According to ML-HSE06 hybrid DFT, amorphous Sb₁₁S₈₉ (remark: a learned potential made the glass) has an estimated gap without tail states of 2.59 eV.

According to ML-r2SCAN meta-GGA, amorphous Te₀.₇₈La₀.₂₂O₁.₃₂₈N₀.₃₇₅ (remark: a learned potential made the glass) has an estimated gap with tail states of 2.14 eV.

According to ML-HSE06 hybrid DFT, amorphous 58SiO₂–28.4MgO–13.6Al₂O₃ (mol%) (remark: a learned potential made the glass) has an estimated gap with tail states of 5.49 eV.

At the ML-HSE06 hybrid DFT level, amorphous Sr36La31Al24Si9 oxide (remark: a learned potential made the glass) shows an estimated gap with tail states of 4.83 eV.

At the ML-HSE06 hybrid DFT level, amorphous Sb24Ge13Se37S26 (remark: a learned potential made the glass) shows an estimated gap without tail states of 2.37 eV.

At the ML-HSE06 hybrid DFT level, amorphous Y63Si16Al14Ti7 oxynitride with 36% N (remark: a learned potential made the glass) shows an estimated gap with tail states of 3.63 eV.

According to ML-r2SCAN meta-GGA, amorphous Al₀.₅₁Si₀.₄₂Ti₀.₀₇O₁.₂₆₉N₀.₃₁₇ (remark: a learned potential made the glass) has an estimated gap with tail states of 2.46 eV.

At the ML-HSE06 hybrid DFT level, amorphous Ge33La27S40 (remark: a learned potential made the glass) shows an estimated gap without tail states of 2.51 eV.

At the ML-r2SCAN meta-GGA level, amorphous Sb47Y24Sc20Al9 oxide (remark: a learned potential made the glass) shows an estimated gap with tail states of 3.24 eV.

At the ML-HSE06 hybrid DFT level, amorphous Sb₁₃Ga₁₁S₇₆ (remark: a learned potential made the glass) shows an estimated gap without tail states of 1.97 eV.

At the ML-r2SCAN meta-GGA level, amorphous 67.7SiO₂–26.5TiO₂–5.8Al₂O₃ (mol%) (remark: a learned potential made the glass) shows an estimated gap with tail states of 3.27 eV.

According to ML-HSE06 hybrid DFT, amorphous As₈Te₂₂S₇₀ (remark: a learned potential made the glass) has an estimated gap without tail states of 2.07 eV.

According to ML-HSE06 hybrid DFT, amorphous Ge₁₂As₈₈ (remark: a learned potential made the glass) has an estimated gap without tail states of 1.72 eV.

At the ML-HSE06 hybrid DFT level, amorphous Sb₃₃Ge₉S₄₀Te₁₈ (remark: a learned potential made the glass) shows an estimated gap without tail states of 1.91 eV.

According to ML-r2SCAN+D3, amorphous Te₁₅Si₁₄Ga₁₂S₅₅Se₄ (remark: a learned potential made the glass) has an estimated gap without tail states of 1.54 eV.

At the ML-HSE06 hybrid DFT level, amorphous Si₀.₆₁Al₀.₃₉O₀.₉₀₂N₀.₆₀₂ (remark: a learned potential made the glass) shows an estimated gap with tail states of 4.45 eV.